Estimated by a model fitted to DFT

estimated HSE06 predicts that interstitial Co beside substitutional Ga on the Zn sublattice in InGaZnO4 (P2/m) (an ordered alloy) has a binding energy in the neutral charge state of -0.5 eV.

estimated HSE06 gives a complex of substitutional molybdenum on the gallium sublattice and interstitial fluorine in α-GaN a neutral binding energy of 2.77 eV.

ML-estimated HSE06 gives Ta on Hf's site next to W on Hf's site in monoclinic HfO2 (P21/c) a binding energy (positive if they attract) (Ta_Hf(-1) + W_Hf(-1) + e⁻ → Ta_Hf–W_Hf(-3)) of 0.18 eV.

ML-HSE06 predicts that substitutional N on the O sublattice paired with interstitial K in wurtzite ZnO has a binding energy when E_F lies at the conduction band's bottom of 0.68 eV.